Calculated results with some random noise added

- ZnO, +4 state of mobile interstitial Ge, wurtzite: approximate HSE06 (remark: In r2SCAN a form with the displaced host atom further from the guest, or the host further rearranged, lies up to 0.5 eV below the lowest compact form) hopping barrier for long-range diffusion (within the (0 0 1) plane) 1.78 eV
- Si3N4, B interstitial carrying total charge +1, β-phase: approximate r2SCAN long-range migration barrier (along [0 0 1]) 1.15 eV
- C, mobile interstitial Ge [+2], diamond-cubic: approximate r2SCAN energy barrier for diffusion (excluding formation) (in all three dimensions) 4.81 eV
- litharge-type SnO, Sb interstitial with charge -1: approximate HSE06 long-range migration barrier (within the (0 0 1) plane) 0.34 eV
- InP [F-43m], interstitial Zr [+4], zinc-blende: approximate r2SCAN hopping barrier for long-range diffusion (in all three dimensions) 2.32 eV
- Ga2O3, interstitial B atoms in charge state +3, β-phase: approximate r2SCAN rate-limiting migration barrier (along [0 1 0]) 1.59 eV
- Al2O3, Mo in interstitial configuration [+3], corundum, unpaired electrons: 3: approximate r2SCAN (remark: 1 of the search's elastic bands or relaxations gave no result, which could hide a lower path) kinetic barrier to long-range diffusion (along [0 0 1]) 3.63 eV
- wurtzite GaN, interstitial In in charge state +1: approximate r2SCAN (remark: In r2SCAN a form with the displaced host atom further from the guest, or the host further rearranged, lies up to 0.2 eV below the lowest compact form) migration barrier (within the (0 0 1) plane) 1.6 eV
- ZnTe, -1 state of the Al_Zn-V_Zn pair, zinc-blende: approximate r2SCAN diffusion barrier (in all three dimensions) 1.34 eV
- rutile TiO2, W in interstitial configuration carrying total charge +6: approximate HSE06 migration energy (within the (0 0 1) plane) 1.66 eV
- AlN [P63mc], B interstitial carrying total charge +3, wurtzite: approximate r2SCAN kinetic barrier to long-range diffusion (within the (0 0 1) plane) 1.03 eV
- Cu, Mn_Cu with a neighbouring V_Cu, fcc: approximate r2SCAN long-range migration barrier (in all three dimensions) 0.98 eV
- BeO, P_i with charge -1, wurtzite: approximate r2SCAN rate-limiting migration barrier (in all three dimensions) 1.43 eV
- Si, vacancy-assisted Ge on Si sites (with V_Si) in charge state 0, diamond-cubic: approximate r2SCAN migration enthalpy (in all three dimensions) 1.1 eV
- rutile GeO2, La_Ge bound to a nearest-neighbour Ge vacancy with charge -5: approximate HSE06 activation energy for migration (along [0 0 1]) 2.46 eV
- ZnSe, substitutional Ti on the Zn sublattice diffusing with a Zn vacancy with charge 0, zinc-blende: approximate r2SCAN migration barrier (in all three dimensions) 1.33 eV
- WS2 [P63/mmc], migration of interstitial silicon, bulk 2H, charge +2: approximate HSE06 (remark: r2SCAN's barrier changed by -0.11 eV from the smaller supercell to the larger, so it may not be converged in the cell's size) migration energy (within the (0 0 1) plane) 1.55 eV
- ZrSiO4, Au_int in the +1 charge state, zircon-type: approximate r2SCAN kinetic barrier to long-range diffusion (along [0 0 1]) 0.47 eV
- LaAlO3 [R-3c], Ti migration by the interstitial mechanism, rhombohedral, charge +2: approximate r2SCAN (remark: At the highest saddle the closed shell isn't the lowest electronic state; If the spin changes on the way, to 2 unpaired electrons, the barrier in r2SCAN could be as low as 0.64 eV; If the spin changes on the way, to 2 unpaired electrons, the barrier in HSE06 could be as low as 0.59 eV) migration barrier (along [1 2 -1]) 1.18 eV
- MgO [Fm-3m], Sc hopping via vacancies, rock-salt, on Mg's site, paired with a vacancy of Mg, charge -1: approximate r2SCAN migration barrier (in all three dimensions) 2.43 eV
- ZrN [Fm-3m], Al migration by the vacancy mechanism, rock-salt, on Zr's site, paired with a vacancy of Zr: approximate r2SCAN (remark: The lowest form has the vacancy as far from the guest as the definition allows, so they may repel, and be kept together only by the definition) migration barrier (in all three dimensions) 4.52 eV
- GaAs [F-43m], interstitial gold diffusion, zinc-blende, charge +1: approximate r2SCAN hopping barrier for long-range diffusion (in all three dimensions) 0.5 eV
- AlAs, Si_Al + V_Al complex, q = -2, zinc-blende: approximate r2SCAN energy barrier for diffusion (excluding formation) (in all three dimensions) 2.26 eV
- SiO2 [P3221], As_int in the -1 charge state, α-quartz: approximate r2SCAN activation energy for migration (along [0 0 1]) 0.76 eV
- Ag [Fm-3m], cobalt hopping via vacancies, fcc, on Ag's site, paired with a vacancy of Ag: approximate r2SCAN hopping barrier for long-range diffusion (in all three dimensions) 0.54 eV
- CdTe, mobile interstitial Si, q = 0, zinc-blende: approximate r2SCAN activation energy for migration (in all three dimensions) 0.59 eV
- HfZrO4 [Pc], interstitially diffusing Au, q = -1, ordered ferroelectric: approximate HSE06 (remark: In r2SCAN a form with the displaced host atom further from the guest, or the host further rearranged, lies up to 0.1 eV below the lowest compact form) energy barrier for diffusion (excluding formation) (along [1 0 0]) 0.95 eV
- GaSb, Mg_Ga-V_Ga pair with charge -4, zinc-blende: approximate r2SCAN (remark: The guest and the vacancy have formal charges of one sign, so they may repel, and be kept together only by the definition; In r2SCAN a form with the empty site further from the guest, or the host further rearranged, lies up to 0.1 eV below the lowest compact form; The r2SCAN search in 128 sites also met a path whose top is at only about 1.6 eV) energy barrier for diffusion (excluding formation) (in all three dimensions) 1.56 eV
- YOF [R-3m], migration of interstitial Pd, rhombohedral, charge 0: approximate HSE06 energy barrier for diffusion (excluding formation) (within the (0 0 1) plane) 1.74 eV
- WSe2 [P63/mmc], Co_i(0), bulk 2H, unpaired electrons: 1: approximate r2SCAN (remark: At the lowest form or the saddle a carrier is only weakly bound, and spreads over much of the supercell) migration enthalpy (within the (0 0 1) plane) 1.44 eV
- In2O3 [Ia-3], Ca_int carrying total charge +2, bixbyite: approximate r2SCAN migration barrier (in all three dimensions) 1.4 eV
- Si2N2O [Cmc21], +2 state of interstitial Ca atoms, orthorhombic: approximate HSE06 energy barrier for diffusion (excluding formation) (along [0 0 1]) 0.66 eV